Rough figures, taken from calculations and perturbed at random.

Here the max. ETS over solute jumps for diffusion of Zr-site W via Zr vacancies in rock-salt zirconium nitride (remark: The lowest form has the vacancy as far from the guest as the definition allows, so they may repel, and be kept together only by the definition) is given by approximate r²SCAN as about 3.94 eV.
With the approximate r²SCAN functional, the max. ETS over solute jumps for diffusion of Ni-site Cu via Ni vacancies in nickel (Ni) works out to 1.4 eV.
Applied to Zr migration by the vacancy mechanism in GaAs (F-43m, zinc-blende, on Ga's site, paired with a vacancy of Ga, charge -2), approximate HSE06 gives the max. ETS over solute jumps as 0.39 eV.
Turning to diffusion of P-site N via P vacancies in indium phosphide (InP) (q = +1), the approximate r²SCAN max. ETS over solute jumps amounts to 2.6 eV.
In the approximate r²SCAN description of diffusion of Al-site Zr via Al vacancies in corundum alumina (q = -2), the max. ETS over solute jumps is 2.06 eV.
Approximate r²SCAN predicts the max. ETS over solute jumps for diffusion of Nb-site vanadium via Nb vacancies in niobium (Nb) to be about 0.84 eV.
According to approximate HSE06, the max. ETS over solute jumps for diffusion of Ti-site Ge via Ti vacancies in anatase titanium dioxide (q = -4) (remark: The r2SCAN search in 96 sites also met a path whose top is at only about 2.0 eV) equals about 2.09 eV.
This section concerns Zn migration by the vacancy mechanism in Ga2O3 (C2/m, β-phase, on Ga's site, paired with a vacancy of Ga, charge -4) (remark: The guest and the vacancy have formal charges of one sign, so they may repel, and be kept together only by the definition), whose max. ETS over solute jumps in approximate HSE06 is about 1.42 eV.
Approximate r²SCAN puts the max. ETS over solute jumps for Ta migration by the vacancy mechanism in SnO2 (P42/mnm, rutile, on Sn's site, paired with a vacancy of Sn, charge -3) at 3.44 eV.
Evaluating the max. ETS over solute jumps for diffusion of Ag-site Mo via Ag vacancies in silver (Ag) with approximate r²SCAN gives about 0.93 eV.
The entry for diffusion of N-site S via N vacancies in rock-salt zirconium nitride records the approximate r²SCAN max. ETS over solute jumps as about 3.14 eV.
For the max. ETS over solute jumps of diffusion of Cd-site Sc via Cd vacancies in cadmium telluride (CdTe) (q = -1), approximate HSE06 yields 0.88 eV.
Density functional theory with approximate r²SCAN puts the max. ETS over solute jumps for diffusion of O-site Cl via O vacancies in rhombohedral lanthanum aluminate (q = +3) (remark: The guest and the vacancy have formal charges of one sign, so they may repel, and be kept together only by the definition) at 1.05 eV.
Approximate HSE06 | Mg migration by the vacancy mechanism in AlN (P63mc, wurtzite, on Al's site, paired with a vacancy of Al, charge -4) (remark: The guest and the vacancy have formal charges of one sign, so they may repel, and be kept together only by the definition) | max. ETS over solute jumps | 1.51 eV
For the max. ETS over solute jumps for diffusion of Sc-site Hf via Sc vacancies in bixbyite scandium oxide (q = -2), the approximate HSE06 value is about 3.2 eV.
Approximate r²SCAN max. ETS over solute jumps for diffusion of Ni-site Nb via Ni vacancies in fluorite-type nickel disilicide (remark: The r2SCAN search in 96 sites also met a path whose top is at only about 2.6 eV): 2.55 eV.
In this work, the max. ETS over solute jumps for diffusion of O-site F via O vacancies in bixbyite indium oxide (q = +1) (remark: r2SCAN's barrier changed by -0.48 eV from the smaller supercell to the larger, so it may not be converged in the cell's size; The final single points moved r2SCAN's barrier by +0.17 eV, so it depends on the k-points, or on which electronic state a run finds; At the lowest form or the saddle a carrier is only weakly bound, and spreads over much of the supercell) at the approximate r²SCAN level is 1.0 eV.
Here the max. ETS over solute jumps for diffusion of As-site S via As vacancies in aluminum arsenide (AlAs) (q = +2) (remark: The guest and the vacancy have formal charges of one sign, so they may repel, and be kept together only by the definition) is given by approximate r²SCAN as 1.97 eV.
